Surrogate-model predictions

[ML-predicted HSE06] germanium, extra, interstitial fluorine atom paired with interstitial nitrogen: binding energy (positive if they attract) (F_i(-1) + N_i(+1) → F_i–N_i(0)) = 1.32 eV
[ML-estimated r2SCAN] bixbyite Y2O3, interstitially diffusing Sr [+2]: migration enthalpy = 1.8 eV
[estimated HSE06] β-Ga2O3, Nb at a Ga site paired with a H interstitial (remark: shallow levels aren't counted): transition level above valence band (+3/+2) = 2.5 eV
[estimated HSE06] wurtzite ZnO (P63mc), Sn on Zn's site next to Sr on Zn's site (remark: shallow levels aren't counted): location of ε(+2/+1) above the valence band edge = 2.4 eV
[surrogate r2SCAN] rutile TiO2, interstitial Se atom in charge state +2: long-range migration barrier = 1.06 eV
[ML-estimated HSE06 hybrid DFT] m-HfO₂, defect pair of In substituting for Hf and an interstitial vanadium atom: binding energy (neutral pair from neutral constituents, > 0 is attractive) = 3.99 eV
[surrogate HSE06] 4H-SiC, 1NN complex of Co at an interstitial site with the N-on-C substitution: reaction energy gain for N_C(+1) + Co_i(+1) → N_C–Co_i(+2) = -0.52 eV
[surrogate HSE06] YOF, Cd(Y) diffusing via V(Y) carrying total charge -4, rhombohedral: kinetic barrier to long-range diffusion = 2.72 eV
[ML-estimated HSE06] wurtzite AlN (P63mc), complex of B on the Al site and Mn on the Al site (remark: shallow levels aren't counted): location of ε(+1/0) above the valence band edge = 1.39 eV
[surrogate HSE06] MgO (Fm-3m), 1NN complex of the Ni_i defect with substitutional Li on the Mg site (remark: shallow levels aren't counted): +1/0 thermodynamic level (from VBM) = 2.78 eV
[estimated HSE06] bulk hexagonal BN, O interstitial beside As in place of one N atom (remark: shallow levels aren't counted): transition level for +1/0 relative to the VBM = 1.61 eV
[ML-r2SCAN] C, vacancy-assisted F on C sites (with V_C) with charge +1, diamond-cubic: migration enthalpy = 6.58 eV
[ML-predicted HSE06] wurtzite GaN, Te_N-Y_Ga pair (remark: shallow levels aren't counted): transition level above valence band (+2/+1) = 0.37 eV
[ML-predicted HSE06] α-quartz SiO2, nearest-neighbor pair of a Fe atom at an interstitial site and Ge on the Si site (remark: shallow levels aren't counted): transition level above valence band (-1/-2) = 7.39 eV
[ML-estimated HSE06] m-ZrO2, Al on the Zr sublattice immediately neighbouring the Ag_Zr substitutional defect: binding energy of the -2 complex = 0.84 eV
[ML-predicted HSE06] zinc-blende InP, Sr_In-V_P complex: binding energy of the pair in charge state +2 = 1.45 eV
[ML-r2SCAN] SiGe (F-43m), interstitial Pd atom in the +1 charge state, ordered zinc-blende: hopping barrier for long-range diffusion = 0.29 eV
[ML-HSE06] rhombohedral LaAlO3 (R-3c), one Ni atom in an interstitial position and one Zn atom in place of a host Al atom on neighbouring sites (remark: shallow levels aren't counted): ε(+4/+3) − E_V = 0.14 eV
[surrogate HSE06] Hf0.5Zr0.5O2 in hafnia's polar orthorhombic form, with Hf and Zr in alternate (001) planes, Te_O-Y_Zr pair (remark: shallow levels aren't counted): E_C − ε(+1/-1) = 3.38 eV
[ML-predicted HSE06] silicon, Cd occupying one Si site immediately neighbouring Al substituting for Si: energy gain upon Al_Si(-1) + Cd_Si(0) → Al_Si–Cd_Si(-1) = 0.84 eV
[estimated HSE06] zinc-blende BAs, Sr at a B site beside substitutional Mg on the B sublattice (remark: shallow levels aren't counted): +1/0 charge-state transition energy above the VBM = 0.09 eV
[ML-HSE06] α-Al2O3, Ta_Al-Li_i pair (remark: shallow levels aren't counted): 0/-1 ionization level above the VBM = 6.74 eV
[ML-estimated HSE06] β-Si3N4 (P63/m), nearest-neighbor pair of an Y atom occupying a Si site and substitutional Sc on the Si sublattice: binding energy associated with Sc_Si(-1) + Y_Si(-1) → Sc_Si–Y_Si(-2) = -0.65 eV
[ML-predicted HSE06] zinc-blende GaAs (F-43m), tin in place of one gallium atom beside lithium substituting for gallium (remark: shallow levels aren't counted): transition level above valence band (0/-1) = 0.05 eV